## Ba3 La6 O20 Pd3 Sc3 [P-1]
ML-PBEsol+U results
low-frequency dielectric constant: 31.9